monoclinic CaAs2SnO6 (P2_1/m, no. 11) by ML-DFT-r2SCAN => estimated energy gap 2.9 eV
monoclinic Pt2Bi6NiTi3Se15 (Cc, no. 9) by ML-r²SCAN+rVV10 => electron band mass 1.2 m0